Surrogate-model predictions

4H-SiC (P63mc), complex of a substitutional aluminum impurity at the silicon site and interstitial nickel by ML-predicted HSE06 (remark: shallow levels aren't counted) => transition level above valence band (+1/0) 0.65 eV
monoclinic HfO2 (P21/c), complex of a substitutional niobium impurity at the hafnium site and interstitial manganese by estimated HSE06 (remark: shallow levels aren't counted) => transition level above valence band (-1/-2) 4.83 eV
monoclinic ZrO2 (P21/c), complex of a substitutional beryllium impurity at the zirconium site and a substitutional sodium impurity at the zirconium site by ML-HSE06 (remark: shallow levels aren't counted) => transition level above valence band (-3/-5) 2.44 eV
diamond cubic Si (Fd-3m), S on Si's site next to interstitial vanadium (V, which isn't a vacancy) by ML-predicted HSE06 (remark: shallow levels aren't counted) => transition level above valence band (+1/0) 0.92 eV
cubic InP (F-43m), complex of a substitutional arsenic impurity at the indium site and a substitutional chlorine impurity at the phosphorus site by ML-predicted HSE06 (remark: shallow levels aren't counted) => transition level above valence band (+2/+1) 1.07 eV
2H-WSe2 (P63/mmc), complex of a substitutional silicon impurity at the tungsten site and a substitutional silicon impurity at the tungsten site by ML-HSE06 (remark: shallow levels aren't counted) => transition level above valence band (0/-1) 0.3 eV
bixbyite In2O3 (Ia-3), Mg on In's site next to interstitial O by estimated HSE06 (remark: shallow levels aren't counted) => transition level above valence band (+1/0) 1.21 eV
A-La2O3, complex of a substitutional gallium impurity at the lanthanum site and a substitutional hafnium impurity at the lanthanum site by ML-estimated HSE06 (remark: shallow levels aren't counted) => transition level above valence band (+2/+1) 0.34 eV
hafnon (HfSiO4), complex of a substitutional nickel impurity at the silicon site and a hafnium monovacancy by ML-HSE06 (remark: shallow levels aren't counted) => transition level above valence band (-5/-6) 4 eV
periclase (MgO), complex of a substitutional germanium impurity at the magnesium site and a substitutional titanium impurity at the magnesium site by ML-HSE06 (remark: shallow levels aren't counted) => transition level above valence band (+4/+3) 2.14 eV
rutile TiO2 (P42/mnm), In on Ti's site next to interstitial vanadium (V, which isn't a vacancy) by ML-HSE06 (remark: shallow levels aren't counted) => transition level above valence band (+1/0) 2.73 eV
zinc-blende Si0.5Ge0.5 (F-43m), complex of a substitutional indium impurity at the silicon site and a germanium monovacancy, compositionally ordered alloy by ML-estimated HSE06 (remark: shallow levels aren't counted) => transition level above valence band (-1/-2) 0.85 eV
wurtzite GaN, complex of a substitutional lanthanum impurity at the gallium site and a gallium monovacancy by ML-predicted HSE06 (remark: shallow levels aren't counted) => transition level above valence band (+2/+1) 0.41 eV
ordered Hf0.5Zr0.5O2 (Pc), complex of a substitutional magnesium impurity at the hafnium site and interstitial zirconium, compositionally ordered alloy by ML-HSE06 (remark: shallow levels aren't counted) => transition level above valence band (0/-1) 4.81 eV
low quartz (SiO2), complex of interstitial fluorine and interstitial vanadium by ML-HSE06 (remark: shallow levels aren't counted) => transition level above valence band (+1/0) 4.48 eV
zinc-blende GaP, complex of a substitutional hafnium impurity at the gallium site and a gallium monovacancy by surrogate HSE06 (remark: shallow levels aren't counted) => transition level above valence band (+1/0) 0.13 eV
wurtzite BeO (P63mc), complex of a substitutional nickel impurity at the beryllium site and interstitial chlorine by surrogate HSE06 (remark: shallow levels aren't counted) => transition level above valence band (+2/+1) 0.41 eV
monoclinic Ga2O3, complex of a substitutional molybdenum impurity at the gallium site and interstitial lithium by surrogate HSE06 (remark: shallow levels aren't counted) => transition level above valence band (+3/+2) 1.7 eV
Te1 Zn1 (F-43m), complex of a substitutional gallium impurity at the zinc site and interstitial lithium by surrogate HSE06 (remark: shallow levels aren't counted) => transition level above valence band (+2/0) 1.63 eV
molybdenite (MoS2) (P63/mmc), complex of interstitial copper and interstitial iron by ML-estimated HSE06 (remark: shallow levels aren't counted) => transition level above valence band (+3/+2) 0.05 eV
wurtzite ZnO (P63mc), Li on Zn's site next to interstitial Ni by surrogate HSE06 (remark: shallow levels aren't counted) => transition level above valence band (+1/0) 1.65 eV
bixbyite Sc2O3, complex of a substitutional magnesium impurity at the scandium site and a scandium monovacancy by surrogate HSE06 (remark: shallow levels aren't counted) => transition level above valence band (0/-1) 1.48 eV
zinc-blende GaAs, complex of a gallium-on-arsenic antisite and a substitutional tungsten impurity at the gallium site by surrogate HSE06 (remark: shallow levels aren't counted) => transition level above valence band (+1/0) 0.82 eV
2H-WS2 (P63/mmc), interstitial H next to interstitial S by estimated HSE06 (remark: shallow levels aren't counted) => transition level above valence band (+1/0) 0.55 eV
rutile GeO2 (P42/mnm), Br on O's site next to interstitial N by estimated HSE06 (remark: shallow levels aren't counted) => transition level above valence band (+3/+2) 0.53 eV
cubic BAs (F-43m), vacancy of As next to interstitial Li by estimated HSE06 (remark: shallow levels aren't counted) => transition level above valence band (+1/0) 0.54 eV
β-Si3N4, complex of a substitutional rhenium impurity at the silicon site and a silicon monovacancy by ML-estimated HSE06 (remark: shallow levels aren't counted) => transition level above valence band (-1/-2) 2.69 eV